crystal  functional  remark  unrelaxed W$_{sep}$ [J/m²]
film of crystalline TcW on amorphous ZrO$_{2}$  ML-r2SCAN meta-GGA  a learned potential made the glass  2.93